Surrogate-model predictions for possibly hypothetical materials.

ML-r²SCAN with HSE06 band edges run on c-BN (001) with a TaGe2 overlayer (remark: this method failed a lab check) finished: n-SBH = 3.10 eV
ML-r²SCAN+U run on MgSiTeO6 [P312, #149] finished: hole effective mass = 4.8 m₀
ML-r2SCAN run on crystalline TaVN2/ZrO2 stack (remark: a learned potential made the glass; this method failed a lab check) finished: metal gate effective work function = 3.65 eV
ML-r²SCAN with HSE06 band edges run on ErBi2O4Cl [P4/mmm, #123], S_Cl (remark: further charges may be stable; 4f levels left out) finished: trap level Et − Ev (0/1−) = 1.05 eV
ML-r2SCAN run on Sc3Ru2Zn [P-3m1, #164] finished: Drude plasma frequency = 4.31 eV
ML-r²SCAN+rVV10 run on Sc2Sn5O13 [P-1, #2] (remark: without LO-TO splitting) finished: highest-frequency Γ mode without LO–TO splitting = 750 cm-1
ML-r2SCAN run on Y3Pd8Al [R3m, #160] finished: predicted VBM–CBM gap = 0.00 eV
ML-r2SCAN run on IrSr on amorphous HfSiO4 (remark: a learned potential made the glass; this method failed a lab check) finished: metal gate effective work function = 3.69 eV
ML-HSE06 run on B8H8Br2CoN2S2 [C2/c, #15], (11-1) slab, from the bulk band edges finished: ionization potential = 6.59 eV
ML-r2SCAN run on BaTa/SiO2 stack (remark: a learned potential made the glass) finished: unrelaxed work of adhesion = 2.51 J m⁻²
ML-r2SCAN run on HfTa3C4 [Cmmm, #65], (131) slab finished: vacuum work function = 3.38 eV
ML-HSE06 run on SrV2S6 [P-31m, #162] finished: optical permittivity ε_opt = 11.8
ML-r2SCAN run on amorphous SiO2/HfO2 with an oxide layer of 75% Ta and 25% In (remark: a learned potential made the glass; this method failed a lab check; the HfO2 is largely crystalline) finished: ΔVth = -0.159 V
ML-r²SCAN with hybrid band edges run on Be0.6Ti0.4O1.4/3C-SiC gate stack (remark: a learned potential made the glass; this method failed a lab check) finished: conduction-edge offset (Be0.6Ti0.4O1.4 relative to 3C-SiC) = 1.39 eV
ML-r²SCAN+rVV10 run on Sr6AsP3 [R3, #146] (remark: without LO-TO splitting) finished: highest-frequency Γ mode without LO–TO splitting = 247 cm-1
an ML model of the study of adsorption in HSE06+D4 (starting from r²SCAN's structures) run on Ir2TiIn [Fm-3m, #225], (211) slab finished: CO adsorption energy (HSE06+D4) = -2.29 eV